compound, theory, interface energy [J/m²]
Bi/CdZnTe2(110) contact, ML-r2SCAN, 0.48
TaIr3/c-BN(001) contact, ML-r2SCAN, 4.55
Y3Au2/GaP(100) contact, ML-r2SCAN, -1.30
V2Ga5/SiGe(110) contact, ML-r2SCAN, 1.02
Hf2Pd on AlN(000-1), ML-r2SCAN, 1.73
BePd on InGaP2(001), ML-r2SCAN, 0.79
PtSn4 on Ge(001), ML-r2SCAN, 0.64
Zr/In2AsP(110) contact, ML-r2SCAN, -2.17